Surrogate-model predictions

ML-predicted r2SCAN+rVV10 predicts that Mg₂Si(111) on WO₃(001) has a work of separation of 1.4 J/m².

ML-predicted r2SCAN+rVV10 predicts that Ir₂Si(100) on HfGe₂(010) has a work of separation of 4.82 J/m².

ML-predicted r2SCAN+rVV10 predicts that F-43m CdS(110) on I4/mcm TlInSe2(211) has a work of separation of 0.46 J/m².

ML-predicted r2SCAN+rVV10 predicts that Mo(110) on HgCdTe₂(112) [zincblende (110)] (remark: this method failed a lab check: work of separation) has a work of separation of 2.13 J/m².

ML-predicted r2SCAN+rVV10 gives β-Co(111) on Sb₂TeSe₂(0001) (remark: this method failed a lab check: work of separation) a work of separation of 1.2 J/m².

ML-predicted r2SCAN+rVV10 gives Bi₂Ir₂O₇(110) on cubic GeTe(110) (remark: this method failed a lab check: work of separation) a work of separation of 1.49 J/m².

ML-predicted r2SCAN+rVV10 gives NdMg₂(111) on Y₂C(0001) a work of separation of 1.8 J/m².

ML-predicted r2SCAN+rVV10 predicts that F-43m CdS(110) on F-43m TiNiSn(110) has a work of separation of 2.1 J/m².

ML-predicted r2SCAN+rVV10 predicts that a CuPd(110)/AlF₃(10−10) stack (remark: this method failed a lab check: a work of adhesion's change between two substrates) has a work of separation of 0.27 J/m².

ML-predicted r2SCAN+rVV10 gives Sn(110) on zinc-blende BN(110) (remark: this method failed a lab check: work of separation) a work of separation of 0.38 J/m².

ML-predicted r2SCAN+rVV10 gives Pm-3m Ba3SnO(111) on Fd-3m Si(111) (remark: this method failed a lab check: work of separation) a work of separation of 2.26 J/m².

ML-predicted r2SCAN+rVV10 gives R-3m LiPb(11-20) on R-3m KLaS2(10-14) (remark: this method failed a lab check: work of separation) a work of separation of 0.48 J/m².

ML-predicted r2SCAN+rVV10 predicts that P4/mmm FePt(100) on Fd-3m YPt2(110) has a work of separation of 4.27 J/m².

ML-predicted r2SCAN+rVV10 predicts that YGa₂(10-11) on Ru₅Si₃(010) has a work of separation of 3.29 J/m².

ML-predicted r2SCAN+rVV10 predicts that Pbcn W2C(101) on Pnma BaH2(001) (remark: this method failed a lab check: work of separation) has a work of separation of 2.18 J/m².

ML-predicted r2SCAN+rVV10 gives Pnma NiSi(011) on P63/mmc NiSb(10-10) a work of separation of 2.37 J/m².

ML-predicted r2SCAN+rVV10 gives V(100) on CuInO₂(01-12) (remark: this method failed a lab check: work of separation) a work of separation of 3.12 J/m².

ML-predicted r2SCAN+rVV10 gives HoRh(111) on PdHg(110) a work of separation of 2.62 J/m².

ML-predicted r2SCAN+rVV10 gives NbP(101) on HgI₂(001) (remark: this method failed a lab check: work of separation) a work of separation of 1.19 J/m².

ML-predicted r2SCAN+rVV10 gives CuGaO₂(11-20) on ZnF₂(100) a work of separation of 1.18 J/m².

ML-predicted r2SCAN+rVV10 gives P63/mmc Os(0001) on P6322 Ni3N(0001) a work of separation of 5.73 J/m².

ML-predicted r2SCAN+rVV10 gives KPrTe₂(10-14) on SrCaGe(100) a work of separation of 0.69 J/m².

ML-predicted r2SCAN+rVV10 predicts that MgAu(111) on Ni₂In₃(10-10) has a work of separation of 2.19 J/m².

ML-predicted r2SCAN+rVV10 predicts that YCu₅(11-21) on Nb₂AlC(0001) has a work of separation of 3.92 J/m².

ML-predicted r2SCAN+rVV10 predicts that BiCuS₂(001) on LaSF(001) has a work of separation of 0.5 J/m².

ML-predicted r2SCAN+rVV10 predicts that Mo₂N(001) on Sr₂In₂O₅(100) (remark: this method failed a lab check: work of separation) has a work of separation of 2.33 J/m².

ML-predicted r2SCAN+rVV10 gives Nb₂AlC(0001) on Be₂C(111) (remark: this method failed a lab check: work of separation) a work of separation of 4.56 J/m².

ML-predicted r2SCAN+rVV10 gives Fm-3m Ir2P(110) on I-42m V3S(110) a work of separation of 3.65 J/m².

ML-predicted r2SCAN+rVV10 predicts that Ir₂P(111) on Pt₂B(10-10) has a work of separation of 3.37 J/m².

ML-predicted r2SCAN+rVV10 predicts that ZrRu(100) on Ti₅Si₄(001) has a work of separation of 4.73 J/m².

ML-predicted r2SCAN+rVV10 predicts that cubic ZnS(100) on TlAgTe(100) has a work of separation of 0.69 J/m².

ML-predicted r2SCAN+rVV10 gives P63/mmc Hf(10-10) on I41/a CaMoO4(101) (remark: this method failed a lab check: work of separation) a work of separation of 1.84 J/m².